monoclinic Ag₄Ge₅Te₂Se₅O₂ (space group P2₁, No. 4) by ML-DD-r2SCANH with spin-orbit coupling -> predicted band gap 1.4 eV
trigonal Al₅Se₆ (space group P3̄, No. 147) by ML-HSE06 -> predicted band gap 1.1 eV
cubic CaRb₄Cl₆ (space group Im3̄m, No. 229) by ML-HSE06 -> predicted band gap 6.3 eV
monoclinic MgAg₃F₆ (space group P2₁/c, No. 14) by ML-HSE06 -> predicted band gap 1.7 eV
monoclinic BiCu₄Ba₂BrF₁₈ (space group C2/m, No. 12) by ML-HSE06 -> predicted band gap 2.1 eV
cubic ytterbium(III) selenide (space group Ia3̄, No. 206) by ML-HSE06 -> predicted band gap 1.5 eV
triclinic Al₂La₈Ca₃Te₃O₂₇ (space group P1, No. 1) by ML-HSE06 -> predicted band gap 5.0 eV
cubic potassium metaantimonate (space group Pm3̄m, No. 221) by ML-HSE06 -> predicted band gap 1.4 eV
hexagonal Au₃Ir₁₂Sb (space group P6₃/m, No. 176) by ML-HSE06 -> predicted band gap 0.0 eV
PbZrO3 (space group Pm-3m) by ML-G0W0 with spin-orbit coupling -> predicted band gap 3.4 eV
tetragonal Bi₅Co₅Nb₄ (space group I4̄, No. 82) by ML-HSE06 -> predicted band gap 1.4 eV
rhombohedral NbCaO₃ (space group R3c, No. 161) by ML-HSE06 -> predicted band gap 0.0 eV
BiPt7O12 (space group C2/m) by ML-HSE06 -> predicted band gap 0.0 eV
orthorhombic ZrMgAsP (space group I2₁2₁2₁, No. 24) by ML-HSE06 -> predicted band gap 0.1 eV
orthorhombic AuFeCrGdO₈ (space group Pmn2₁, No. 31) by ML-HSE06 -> predicted band gap 2.1 eV
monoclinic SnZrCr₇Zn₂₃N₃₂ (space group Cm, No. 8) by ML-HSE06 -> predicted band gap 2.1 eV